Values estimated by a neural network for known or invented materials (not simulated directly).

When 1L GaS supported on Sc(0001) is calculated with ML-r2SCAN+rVV10, the unrelaxed W_sep is 6.0 J/m².
We ran ML-r2SCAN on CdIn4As4S (R3m) (temperature: 300) and found that its isotopically pure average lattice thermal conductivity at 300 K (r2SCAN, BTE) is 14 W/(m·K).
We ran ML-r2SCAN on Hf2Cu2ReOs3 (P1) and found that its shear modulus is 99 GPa.
When amorphous Ta56Te35Zr9 oxide is calculated with ML-r2SCAN+rVV10 (remark: a learned potential made the glass), the mass density (ρ) is 6.6 g/cm^3.
When amorphous Ge0.6B0.4O1.8 on monolayer WS2 is calculated with ML-r2SCAN with hybrid band edges (remark: a learned potential made the glass; this method failed a lab check), the E_c(insulator) - E_c(semiconductor) is 1.3 eV.
When YB12 on ZnTe(110) is calculated with ML-r2SCAN, the interface energy is 1.7 J/m².
We ran an ML model of a learned potential on a-S79Si21 and found that its mass density (ρ) is 1.8 g/cm^3.
We ran ML-HSE06+SOC on an In0.5625Al0.4375As0.375Sb0.625/Hg0.5625Zn0.25Mg0.1875S heterostructure on a (110) InP substrate (remark: this method failed a lab check) and found that its E_c(second layer) - E_c(first layer) is -0.9 eV.
We ran ML-r2SCAN on CaPdSn2 (P4/mmm) and found that its shear modulus is 27 GPa.
We ran ML-HSE06 on InFeWO6 (P-31c) and found that its electronic contribution to the dielectric constant is 5.1.
When Rb4Li4MnSnF12 (R-3c) is calculated with ML-r2SCAN+U, the conduction-band effective mass is 3 m₀.
We ran ML-r2SCAN on LaPd5P2 (Immm) and found that its ω_p is 3.2 eV.